Approximate values from a learned model for known or invented materials.

Compound & Symmetry & System & Method & Remark & Result \\
\hline
amorphous Al2O3/Ir3Ta interface & - & - & ML-r²SCAN & a learned potential made the glass; this method failed a lab check & effective work function (EWF) 4.66 eV \\
orthorhombic CdRb2SiSe4 & Pnnm, orthorhombic & - & ML-HSE06 & - & predicted Eg 3.07 eV \\
Zn3SeS2 & Cc & - & ML-r2SCANh & - & high-frequency dielectric constant ε∞ 5.50 \\
TiNb2C3 & I41/amd & - & ML-r²SCAN & - & predicted Eg 0.00 eV \\
monoclinic ZnBr2O2F4 & P21/c, monoclinic & - & ML-HSE06 & - & predicted Eg 3.84 eV \\
Au5Sn deposited on GaN(0001) & - & - & ML-r2SCAN with HSE06 band edges & this method failed a lab check & Schottky barrier height for electrons 0.88 eV \\
TiTaAl2 & I4/mmm & (213) surface & ML-r²SCAN & - & workfunction 4.06 eV \\
NbSe2(0001) [P63/mmc] on PbZrO3(100) [Pbam], lattice match 2 & - & - & ML-r2SCAN+rVV10 & this method failed a lab check & work of interfacial separation 0.36 J/m^2 \\
orthorhombic AlY3Te6 & Cmc21, orthorhombic & - & ML-r²SCAN & - & high-frequency dielectric constant ε∞ 8.5 \\
orthorhombic Al4SrRaO8 & Imm2, orthorhombic & - & ML-r²SCAN & - & B0 96 GPa \\
monoclinic C9H16BNS & Cc, monoclinic & - & ML-r2SCAN+rVV10 & - & predicted Eg 3.74 eV \\
a-Si0.54Sc0.43Y0.03O1.77 & - & - & ML-r²SCAN & a learned potential made the glass & predicted bandgap energy with band tails included 4.33 eV \\